ML-r2SCAN+rVV10 gives Pnma MoGe2(100) on R-3 CaSnO3(0001) (remark: this method failed a lab check) a work of separation of 0.50 J/m².

ML-HSE predicts that Cr2Te (P2/m, monoclinic) has an estimated band gap of 0.00 eV.

ML-r²SCAN gives Ba6TiAl8ZnCu2 (R3m, rhombohedral) a plasma frequency of 1.92 eV.

ML-HSE06+SOC gives GaAsSb (Sb fraction 0.8125)/InAlAs (In fraction 0.25) (substrate: GaP0.25Sb0.75(001)) (remark: this method failed a lab check) an electron barrier from the first layer into the second of 0.12 eV.

ML-r2SCAN with HSE06 band edges predicts that V on Ge(001) (remark: this method failed a lab check) has an electron barrier of 0.59 eV.

ML-DD-RSH-CAM predicts that the V(F) defect in KHfSe2F (P21/m, monoclinic) (remark: further charges may be stable) has a transition level above valence band (+1/0) of 2.82 eV.

ML-r2SCAN+rVV10 predicts that the (10-12) surface of In2GeSe2 (P-31c) has a surface energy of 0.57 J/m².

ML-r²SCAN predicts that melt-quenched amorphous SiO2-P2O5-ZrO2 (molar ratio 90.2:3.6:6.2) (remark: a learned potential made the glass) has a static dielectric constant of 4.20.

ML-r²SCAN gives the Cu2GeO4 (100) surface (Fd-3m, cubic) an ionization potential of 6.50 eV.

ML-r²SCAN gives Zr6NbMoAu2 (P1, triclinic) a formation energy of -0.23 eV per atom.

ML-GGA-PBEsol gives the La5AgTe4 (100) surface (I4/m, tetragonal) a work function of 3.01 eV.

ML-r2SCAN+rVV10 with HSE06 band edges predicts that Tc vacancy in Tl2TcCl4F2 (C2/m) (in the growth that favours it most) (remark: further charges may be stable) has a formation energy with Fermi level in mid gap of 3.52 eV.

ML-r²SCAN predicts that the Ni6W8Sn (2-1-13) surface (R-3, rhombohedral) has a work function of 4.67 eV.

ML-r²SCAN gives RbNd2IrO6 (P21/c, monoclinic) (remark: without LO-TO splitting) a highest zone-center phonon frequency of 697 cm⁻¹.

ML-r²SCAN predicts that the interchange of one S atom and one Se atom in Zn4Se3S (R3m, rhombohedral) (charge: 0) has an energy to exchange two nearby atoms of -0.11 eV.

ML-HSE predicts that the Bi(Pb) defect in Ca4PbN4 (P21/c, monoclinic) (remark: further charges may be stable) has a transition level above valence band (+1/0) of 1.47 eV.